# Values estimated by a neural network (not simulated directly)

Task: estimate the ML-r²SCAN+rVV10 with HSE06 band edges result for a native O interstitial (O_i) in Rb7O2Cl3 in I4/mmm, tetragonal (growth conditions giving the lowest defect formation energy) (remark: further charges may be stable).
Answer: energy of defect formation with the Fermi level at the gap centre 0.51 eV

Q: What does ML-r2SCAN meta-GGA give for Tb on InGaP2(110)?
A: The interface energy per unit area is -3.56 J/m^2.

Q: What does an ML model of a dielectric-dependent hybrid with spin–orbit coupling give for a β-(AlxGa1−x)2O3 (x = 0.625)/β-(AlxGa1−x)2O3 (x = 0.25) heterostructure, strained to β-Al0.25Ga1.75O3 (−201) (remark: this method failed a lab check)?
A: The band offset VBM(β-Al1.25Ga0.75O3) − VBM(β-Al0.5Ga1.5O3) is -0.24 eV.

Task: estimate the ML-r2SCAN meta-GGA result for a (100) slab of Zr4CN in P213, cubic.
Answer: work function φ 3.20 eV

Q: What does ML-r2SCAN meta-GGA give for Al2AgCa in R-3m, rhombohedral?
A: The formation energy from the elements is -0.30 eV atom⁻¹.

Q: What does an ML model of a dielectric-dependent hybrid with spin–orbit coupling give for a BaxCa1−xSnO3 (x = 0.5)/BiGaO3 heterostructure, strained to NdGaO3 (001) (remark: this method failed a lab check)?
A: The band offset VBM(Ba0.5Ca0.5SnO3) − VBM(BiGaO3) is -1.69 eV.

Task: estimate the ML-r²SCAN with HSE06 band edges result for Sr vacancy in Sr6Y2Al4O15 in C2 (in the growth that favours it most) (remark: further charges may be stable).
Answer: energy of defect formation with the Fermi level at the gap centre 0.21 eV

Q: What does ML-r²SCAN+rVV10 give for amorphous Ta2O5-HfO2 (molar ratio 86.9:13.1) (remark: a learned potential made the glass)?
A: The ρ is 7.61 g cm⁻³.

Task: estimate the ML-r2SCAN meta-GGA result for OsKO4F in C2/m, monoclinic.
Answer: formation energy from the elements -1.52 eV atom⁻¹

Q: What does ML-r2SCAN meta-GGA give for Co13Ca3Ge8 in P-6m2, hexagonal?
A: The formation energy from the elements is -0.17 eV atom⁻¹.

Q: What does ML-r²SCAN+rVV10 with HSE06 band edges give for an Ag vacancy (V_Ag) in IrAgTeSe3 in P21/m, monoclinic (remark: further charges may be stable)?
A: The (0/-) defect level above the top of the valence band is 0.01 eV.

Task: estimate the ML-GGA-PBEsol result for Ge7Au4 in C2/m, monoclinic.
Answer: resistivity ρ at 300 K 45.3 μΩ-cm

Task: estimate the ML-HSEsol result for AlBO3 (aluminium orthoborate) in R-3, rhombohedral.
Answer: formation energy from the elements -2.88 eV atom⁻¹

Task: estimate the ML-r²SCAN+rVV10 result for Pm-3m NbO(100)/P63mc AlSb(11-20), coincidence cell 2 (remark: this method failed a lab check).
Answer: W_sep 2.08 J/m^2

Task: estimate the ML-r²SCAN+rVV10 result for I-42d ZnGeP2(100)/Immm K2NiO2(011), coincidence cell 2 (remark: this method failed a lab check).
Answer: W_sep 0.51 J/m^2

Task: estimate the ML-r²SCAN+rVV10 with HSE06 band edges result for I4/mcm Co2B(101) on F-43m BN(110) (remark: this method failed a lab check).
Answer: electron barrier height 3.06 eV